Approximate values from a learned model for known or invented materials (not first-principles results):

ML-r2SCAN gives LaCo (space group No. 63) a room-temperature resistivity of 65 μΩ cm. ML-r2SCAN gives Li3Mg2Si5 (space group P4/mmm) a room-temperature resistivity of 15 μΩ cm. ML-r2SCAN predicts that HfTa₂N (space group No. 129) has a room-temperature resistivity of 35 μΩ cm. ML-PBEsol gives Ni₈As₂P (space group No. 12) a room-temperature resistivity of 25 μΩ cm. ML-PBEsol gives MoAs (space group P31m) a room-temperature resistivity of 51 μΩ cm. ML-r2SCAN gives TiSiAs (space group No. 129) a room-temperature resistivity of 20 μΩ cm. ML-r2SCAN predicts that TaY2 (space group P6/mmm) has a room-temperature resistivity of 82 μΩ cm. ML-r2SCAN gives ErCoB (space group P4/nmm) a room-temperature resistivity of 28 μΩ cm. ML-r2SCAN gives BaIr₂Sn₂ (space group No. 139) a room-temperature resistivity of 27 μΩ cm. ML-r2SCAN predicts that ZrNiIn (space group No. 190) has a room-temperature resistivity of 113 μΩ cm. ML-PBEsol gives Li₇YMg₁₄Zn₂₂Pd₂ (space group No. 8) a room-temperature resistivity of 17 μΩ cm. ML-r2SCAN gives NiRu₃Ga₄ (space group No. 47) a room-temperature resistivity of 8 μΩ cm.